Machine-learning estimates for real and hypothetical materials

crystal; symmetry; theory; conduction-band spin-splitting coefficient α [eV Å]
BaSeSrTe; C2/m, no. 12; ML-r2SCAN + spin-orbit coupling; 0.0000
KRbNa4Be2O5; P-1; ML-r2SCAN + spin-orbit coupling; 0.0000